Surrogate-model predictions

With estimated r2SCAN+rVV10, we obtain for Cmcm CaAg(111) on Fm-3m BaF2(110) (remark: this method failed a lab check: work of separation) a work of separation of 0.7 J/m².
With estimated r2SCAN+rVV10, we obtain for Im-3m Ta(100) on Pm-3m FeRh(110) a work of separation of 4 J/m².